crystal	symmetry	functional	maximum integrated spin magnetization within an atomic sphere [Bohr magnetons]
TaMoPd2W6Au3	P3m1	ML-r2SCAN	0.39